Estimated by a model fitted to DFT

P63/mmc Pt2B(0001)/Fddd TiGe2(010) | estimated r2SCAN+rVV10 | work of separation: 3.25 J/m²
Os(0001)/MoO2(100) (tugarinovite type) | estimated r2SCAN+rVV10 (remark: this method has passed no lab check, and failed one on pairs that react) | work of separation: 2.13 J/m²
Ce(001) on MgWO4(−111) (wolframite structure) | estimated r2SCAN+rVV10 (remark: this method failed a lab check: a work of adhesion's change between two substrates) | work of separation: 2.17 J/m²
Fm-3m CoSi2(110) on Pm-3m TmTl(111) | estimated r2SCAN+rVV10 | work of separation: 2.6 J/m²
Cmmm Ta5B6(010)/P63/mmc Mg(0001) | estimated r2SCAN+rVV10 | work of separation: 2.77 J/m²
Ti(0001)/AlN(11−20) (wurtzite type) | estimated r2SCAN+rVV10 (remark: this method failed its lab check) | work of separation: 2.95 J/m²
Fm-3m SrS(100)/I-42m Cu2HgSiTe4(001) | estimated r2SCAN+rVV10 | work of separation: 0.64 J/m²
P-6m2 NbN(10-10)/I4/mmm RbAgO(110) | estimated r2SCAN+rVV10 (remark: this method failed a lab check: work of separation) | work of separation: 0.54 J/m²